A fitted model's guesses for real and hypothetical materials (not calculations):

Compound; Space group; Functional; Remark; Result
amorphous Ir oxynitride with 72% N; -; ML-r2SCAN+rVV10; a learned potential made the glass; formation energy -0.11 eV/atom
Pb5Po3Hf2O15; Cmm2; ML-r2SCAN meta-GGA; -; mean electron mass 0.51 electron masses